Crystal & Symmetry & Functional & Longitudinal acoustic velocity [km s⁻¹] \\
\hline
tetragonal NiO$_4$V$_2$ & I4$_1$/a & ML-r2SCAN+U & 7.35 \\
hexagonal Fe$_4$GePd$_6$ & P$\bar{6}$m2 & ML-r²SCAN & 4.79 \\